Estimated by a model fitted to DFT

Q: What does ML-predicted r2SCAN+rVV10 give for an ErNiSb(110)/AgAlO2(10-10) stack?
A: The work of separation (WoS) is 1.56 J/m2.

Q: What does ML-predicted r2SCAN+rVV10 give for P63/mmc Hf3Al3C5(0001) on Pm-3m NiAl(111)?
A: The work of separation (WoS) is 3.28 J/m2.